| formula | space group | system | theory | energy of formation [eV] |
|---|---|---|---|---|
| Ir2Pb3O9 | R-3m, rhombohedral | neutral oxygen vacancy, at the O-rich extreme | ML-r2SCAN | 0.20 |
| Pd2AlSi4 | Cmcm | neutral Si vacancy, Si-rich | ML-r2SCAN | 0.34 |
| FePt2O6 | Cm | neutral O vacancy, O-rich | ML-r2SCAN | 1.48 |
| Sc2Hf3Zn2 | R3m | neutral Sc vacancy, Sc-rich | ML-r2SCAN | 2.09 |
| Ga6Ca3SrGe4 | R-3m, rhombohedral | neutral germanium vacancy, at the Ge-rich extreme | ML-r2SCAN | 1.49 |
| Ni4Co25 | Cm, monoclinic | neutral nickel vacancy, at the Ni-rich extreme | ML-r2SCAN | 1.57 |
| Pt2Sr5O9 | P321, trigonal | neutral platinum vacancy, at the Pt-rich extreme | ML-r2SCAN | 4.65 |
| AlYGe | P6_3/mmc, hexagonal | neutral germanium vacancy, at the Ge-rich extreme | ML-r2SCAN | 1.67 |
| SnTi4C3 | P6_3/mmc, hexagonal | neutral tin vacancy, at the Sn-rich extreme | ML-r2SCAN | 1.60 |
| TlHgSrSm | F-43m, cubic | neutral thallium vacancy, at the Tl-rich extreme | ML-r2SCAN | 1.46 |
| SnCdCu2TeO3 | Cm, monoclinic | neutral copper vacancy, at the Cu-rich extreme | ML-r²SCAN+rVV10 | 0.10 |
| Th5Hf3O14 | R-3m | neutral O vacancy, O-rich | ML-r2SCAN | 6.46 |
| Ru4HgBi3O14 | R-3m, rhombohedral | neutral oxygen vacancy, at the O-rich extreme | ML-r2SCAN | 1.34 |
| PbPt2O2 | I4/mmm, tetragonal | neutral platinum vacancy, at the Pt-rich extreme | ML-r2SCAN | 0.02 |
| Al5Pd8Ir3 | I4/mmm, tetragonal | neutral iridium vacancy, at the Ir-rich extreme | ML-r2SCAN | 0.75 |
| TaLiRb2O4 | C222_1, orthorhombic | neutral oxygen vacancy, at the O-rich extreme | ML-r2SCAN | 5.91 |
| LiGeTe2 | P-1 | neutral Te vacancy, Te-rich | ML-r2SCAN | 0.70 |
| LiPr2Se2N4F3 | C2/c, monoclinic | neutral nitrogen vacancy, at the N-rich extreme | ML-r2SCAN | 1.37 |
| GaZnLa6 | I4/mmm, tetragonal | neutral gallium vacancy, at the Ga-rich extreme | ML-r2SCAN | 1.77 |
| Zn6Sc4Ba6As6S9 | C2, monoclinic | neutral sulfur vacancy, at the S-rich extreme | ML-r²SCAN+rVV10 | 4.73 |
| AlPdCa2 | R3m, rhombohedral | neutral aluminum vacancy, at the Al-rich extreme | ML-r2SCAN | 1.23 |
| Cu2MgGeTe4 | I-4 | neutral Te vacancy, Te-rich | ML-r²SCAN+rVV10 | 2.13 |
| Zn3Se2S | Cc, monoclinic | neutral selenium vacancy, at the Se-rich extreme | ML-r2SCAN | 3.88 |
| Ca3FeNi9Sn3 | Cm | neutral Sn vacancy, Sn-rich | ML-r2SCAN | 2.68 |